Within ML-DD-RSH-CAM, Mn_{Cd} in Suzuki-type CdNa6Cl8 (remark: further charges may be stable) is found to have a (1-/0) charge transition level above the VBM of 6.26 eV.

F_{O} in C15H13ClN2O2S (#2) was studied in ML-r²SCAN+rVV10 with HSE06 band edges (remark: further charges may be stable), where its (1-/0) charge transition level above the VBM equals 3.17 eV.

Within ML-HSE, interstitial Ca in Sr4CaO5 (C2/m) (remark: further charges may be stable) is found to have a (1-/0) charge transition level above the VBM of 4.94 eV.

V_{C} in C12H12N6O2 (#14) was studied in ML-r²SCAN with HSE06 band edges (remark: further charges may be stable), where its (1-/0) charge transition level above the VBM equals 3.33 eV.

Within ML-r²SCAN with HSE06 band edges, Se_{Cr} in Cr4Hg3Cu6S12 (#146) (remark: further charges may be stable) is found to have a (1-/0) charge transition level above the VBM of 0.77 eV.

Within ML-r²SCAN with HSE06 band edges, Fe_{Ga} in Ga2Ca3P4 (#15) (remark: further charges may be stable) is found to have a (1-/0) charge transition level above the VBM of 0.64 eV.

Within ML-HSE, La on Ba's site in Ba2SrAl2P4 (C2/m) (remark: further charges may be stable) is found to have a (1-/0) charge transition level above the VBM of 1.29 eV.

Fe_{Li} in MoLiRbO4 (#9) was studied in ML-r²SCAN with HSE06 band edges (remark: further charges may be stable), where its (1-/0) charge transition level above the VBM equals 5.68 eV.